# Approximate values from a learned model for real and hypothetical materials (not calculations)

ML-r2SCAN+rVV10 predicts that AlN(11-20)/Er(10-11), coincidence cell 4 (remark: this method failed a lab check) has a work of separation of 2.73 J/m². ML-r2SCAN+rVV10 gives LaCuO3(11-20)/Ru2Si(001) (remark: this method failed a lab check) a work of separation of 3.72 J/m². ML-r2SCAN+rVV10 gives Cmcm Ta3N5(001) on Pm-3m NbO(100) (remark: this method failed a lab check) a work of separation of 3.71 J/m². ML-r2SCAN+rVV10 predicts that Fm-3m Li2Se(110) on P21/m HfS3(001) (remark: this method failed a lab check) has a work of separation of 0.25 J/m². ML-r2SCAN+rVV10 gives CaIn2P2(0001)/monoclinic BiVO4(010) (remark: this method failed a lab check) a work of separation of 1.23 J/m². ML-r2SCAN+rVV10 predicts that R-3m LiRhO2(0001) on Fd-3m Ge(110) (remark: this method failed a lab check) has a work of separation of 0.66 J/m². ML-r2SCAN+rVV10 gives Fm-3m CaS(100) on P4/nmm WO3(001) (remark: this method failed a lab check) a work of separation of 0.43 J/m². ML-r2SCAN+rVV10 predicts that Zr5Al3C(10-10)/MnF2(100) (remark: this method failed a lab check) has a work of separation of 1.48 J/m².